Estimated by a model fitted to DFT

Crystal	Symmetry	Case	Theory	Result
corundum (Al2O3)	-	P-on-O substitution in the first coordination shell of one Se atom in place of a host O atom	ML-predicted HSE06	binding energy (positive if they attract) (P_O(+3) + Se_O(+1) → P_O–Se_O(+4)) 0.9 eV
cubic diamond (C)	-	nearest-neighbor pair of a Cu interstitial and Mg replacing a C atom	ML-estimated HSE06	binding energy (positive if they attract) (Mg_C(-1) + Cu_i(+1) → Mg_C–Cu_i(0)) 3.41 eV
monoclinic ZrO2	P21/c	complex of substitutional Be on the Zr sublattice and a Sc atom occupying a Zr site	ML-predicted HSE06	binding energy of the neutral pair 1.08 eV
zinc-blende SiGe	-	Co interstitial next to substitutional Lu on the Si site, an ordered alloy	ML-predicted HSE06	neutral complex dissociation energy 1.46 eV
cubic GaSb	-	P_Ga substitution next to a Si atom occupying a Sb site	estimated HSE06	binding energy of the neutral pair 0.76 eV
wurtzite GaN	-	W on Ga's site next to interstitial Cl	ML-HSE06	association energy for W_Ga(+1) + Cl_i(0) → W_Ga–Cl_i(+1) 1.18 eV
wurtzite AlN	-	Ta at a site normally held by Al paired with Al substituting for N at nearest-neighbour distance	ML-estimated HSE06	binding energy (positive if they attract) (Al_N(-2) + Ta_Al(0) → Al_N–Ta_Al(-2)) 2.03 eV
quartz-type GeO2	-	one F atom in place of a host O atom next to Sc at a site normally held by Ge	surrogate HSE06	binding energy (positive if they attract) (F_O(-1) + Sc_Ge(-1) → F_O–Sc_Ge(-2)) -0.2 eV
zinc-blende ZnS	-	complex of substitutional In on the Zn sublattice and Sn at a Zn site	ML-predicted HSE06	pair binding energy at total charge +3 -0.72 eV
HfZrO4	Pc	nearest-neighbour pair of Hf substituting for O and interstitial Cu, an ordered alloy	ML-predicted HSE06	pair binding energy at total charge +1 0.97 eV
2H-MoS2	P63/mmc	nearest-neighbour pair of the As-on-Mo substitution and an interstitial N atom	ML-predicted HSE06	equilibrium binding energy at the valence band's top 0.84 eV
hexagonal La2O3	-	Be_i-H_i complex	ML-HSE06	binding energy for E_F pinned at the conduction band's bottom 0.16 eV
rock-salt MgO	-	substitutional P on the Mg sublattice beside As replacing a Mg atom	ML-predicted HSE06	pair binding energy for a Fermi level at the conduction band's bottom 1.75 eV
c-Si	-	substitutional Se on the Si site next to Pd occupying one Si site	ML-estimated HSE06	reaction energy gain for Pd_Si(-1) + Se_Si(+1) → Pd_Si–Se_Si(0) 1.48 eV
monoclinic HfO2	P21/c	substitutional iodine on the oxygen sublattice paired with phosphorus on the hafnium site	ML-predicted HSE06	binding energy for all-neutral constituents 3.18 eV
diamond-cubic Ge	Fd-3m	Co on Ge's site next to Sn on Ge's site	surrogate HSE06	complex binding energy, Co_Ge(0) + Sn_Ge(0) → Co_Ge–Sn_Ge(0) 0.07 eV